According to ML-r²SCAN, BaCu5P3 (space group Cmcm) has a volume of 15.9 Å³ per atom.
At the ML-r²SCAN+rVV10 level, Sc2MoSeS5 (space group Cm) shows a transverse sound speed of 2.39 km/s.